Estimated by a model fitted to DFT

{"formula": "P21/m Ir4Si5(001) on R3m Sb2TeSe2(0001)", "xc": "estimated r2SCAN+rVV10", "remark": "this method failed a lab check: work of separation", "work of separation W_sep [J/m^2]": 0.81}
{"formula": "film of Pm-3m TmAu(110) on Fm-3m Cu(100)", "xc": "estimated r2SCAN+rVV10", "work of separation W_sep [J/m^2]": 2.87}